In the case of Ga1.3839Al0.5931Fe0.028Ge0.995O5, the room-temperature ML-estimated static dielectric constant ε(0) is 8.3.